Estimated by a model fitted to DFT

ML-predicted r2SCAN+rVV10 predicts that the D03-ordered Fe3Al (110)/tetragonal PrOI (001) interface (remark: this method failed a lab check: work of separation) has a work of separation of 0.35 J/m².
ML-predicted r2SCAN+rVV10 predicts that the bct In (110)/tetragonal Y2BiO2 (101) interface has a work of separation of 0.9 J/m².
ML-predicted r2SCAN+rVV10 predicts that the cubic TmAu (110)/cubic Li2S (111) interface (remark: this method failed a lab check: work of separation) has a work of separation of 0.8 J/m².
ML-predicted r2SCAN+rVV10 gives the orthorhombic Zr3AlN (001)/layered hexagonal MgMoN2 (0001) interface (remark: this method failed a lab check: work of separation) a work of separation of 1.84 J/m².
ML-predicted r2SCAN+rVV10 gives Fm-3m Rh2P(111) on Immm Sr2PdO3(101) (remark: this method failed a lab check: work of separation) a work of separation of 1.15 J/m².
ML-predicted r2SCAN+rVV10 predicts that Pnma ZrGe(001) on Pnnm Zr2Se(100) has a work of separation of 1.72 J/m².
ML-predicted r2SCAN+rVV10 predicts that the trigonal Ta2C (10-10)/rock-salt SrPo (100) interface (remark: this method failed a lab check: work of separation) has a work of separation of 1.77 J/m².
ML-predicted r2SCAN+rVV10 predicts that I4/mmm Pa(110) on Im-3m Mo(100) has a work of separation of 4.91 J/m².
ML-predicted r2SCAN+rVV10 gives the cubic LaB6 (111)/face-centered cubic Al (110) interface a work of separation of 1.32 J/m².
ML-predicted r2SCAN+rVV10 gives the MAX-phase Ti2GaN (0001)/cubic Si (111) interface (remark: this method failed a lab check: work of separation) a work of separation of 4.08 J/m².
ML-predicted r2SCAN+rVV10 predicts that the tetragonal ZnF2 (110)/cubic BaF2 (110) interface has a work of separation of 0.53 J/m².
ML-predicted r2SCAN+rVV10 predicts that Pm-3m MgAg(110) on P63mc GaN(11-20) (remark: this method failed a lab check: work of separation) has a work of separation of 1.93 J/m².